These calculated values have been blurred a little, so none is exact.

The approximate DFT-HSE06 functional places the metastable transition level below conduction band (0/-1) for Al on Zr's site next to La on Hf's site in HfZrO4 (Pc, an ordered alloy) (remark: the host may rearrange around Al_Zr–La_Hf(0)) at 3.74 eV.
Approximate PBE0 binding energy (positive if they attract) (Sn_Si(0) + F_i(-1) → Sn_Si–F_i(-1)) for Sn on Si's site next to interstitial F in α-quartz SiO2 (P3221) (remark: Sn_Si–F_i can rearrange into a lower defect; F_i can rearrange into a lower defect): about 0.93 eV.
Q: What is the approximate r2SCAN+rVV10 with HSE06 band edges electron barrier for the MoP (10-10) (P-6m2)/ZnF2 (110) (P4_2/mnm) interface (remark: this method failed a lab check: a barrier's change between two metals on one substrate)? A: about 1.51 eV.
Turning to B substituting for Si in plane 3 (site 1, 4 Si neighbors) at the a-Ti0.50Si0.50/Si interface, sample 25, the approximate r2SCAN (VASP, relaxed) shift of the electron barrier amounts to about 0.46 eV.
Estimated metastable transition level above valence band (+2/+1) for O-site S (S_{O}) in baddeleyite-type HfO2 (approximate PBE0): 3.0 eV.
Modelling Ni hopping between interstitial positions in diamond-cubic Ge (q=0) with approximate DFT-r2SCAN, one finds that the migration barrier (in all three dimensions) is 0.5 eV.
For Mg/CdZnTe2 (001) (remark: this method failed a lab check: a barrier's change between two contacts on one III–V crystal; this method failed a lab check: a barrier's change between two nitrides or other such compounds on Si or Ge), the hole barrier at the approximate r2SCAN with HSE06 band edges level of theory is 1.2 eV.
For the W–Mg complex (W_{Hf}–Mg_{Hf}) in monoclinic HfO2, we find the approximate DFT-HSE06 binding energy (positive if they attract) (between neutral defects) to be about 4.8 eV.
Density functional theory with approximate DFT-r2SCAN puts the segregation energy at the deepest site for molybdenum containing dissolved iron at 800 kelvin at about -0.81 eV.
For Ag hopping between interstitial positions in diamond-cubic C (q=0, unpaired electrons: 3) (remark: If the spin changes on the way, to 1 unpaired electrons, the barrier in r2SCAN could be as low as 4.51 eV; If the spin changes on the way, to 1 unpaired electrons, the barrier in HSE06 could be as low as 4.36 eV), the migration barrier (in all three dimensions) expected from approximate DFT-HSE06 is about 5.93 eV.
System: the Ta–Ca complex (Ta_{Hf}–Ca_{Hf}) in monoclinic HfO2; functional: approximate DFT-HSE06; transition level above valence band (-1/-2): 5.27 eV.
Result for the N–Ga complex (N_{i}–Ga_{Al}) in wurtzite AlN, approximate PBE0 level, binding energy (positive if they attract) (Ga_Al(0) + N_i(+2) → Ga_Al–N_i(+2)): about 0.2 eV.
We report the approximate r2SCAN+rVV10 with HSE06 band edges hole barrier from the lower sheet into the upper for the LaOBr/MoTeS vdW heterojunction (remark: this method failed a lab check: barrier for holes) as about 1.8 eV.
With exchange and correlation described by approximate r2SCAN+rVV10 with HSE06 band edges, the valence offset (film less substrate) for P42/mnm FeGa3(001) on I4/mmm Rb2HgO2(001) is about 2.5 eV.
[approximate DFT-HSE06] The binding energy (positive if they attract) (between neutral defects) for a vacancy of Si next to interstitial H in zinc-blende SiGe (F-43m, an ordered alloy) is 2.18 eV.
For Mo migration by the interstitial mechanism in GaAs (F-43m, zinc-blende, charge 0) (remark: If the spin changes on the way, to 4 unpaired electrons, the barrier in r2SCAN could be as low as 1.26 eV; If the spin changes on the way, to 4 unpaired electrons, the barrier in HSE06 could be as low as 1.27 eV; If the spin changes on the way, to 2 unpaired electrons, the barrier in r2SCAN in the smaller cell could be as low as 1.69 eV), the approximate DFT-r2SCAN migration barrier (in all three dimensions) is 1.59 eV.
The predicted hole barrier from the first layer into the second for the Hg0.25Zn0.3125Mg0.4375S0.75Se0.25–Zn0.875Cd0.125S0.6875Te0.3125 heterointerface, coherently strained to (001)-oriented ZnSe, using approximate HSE06 + spin-orbit coupling, is about -0.6 eV.
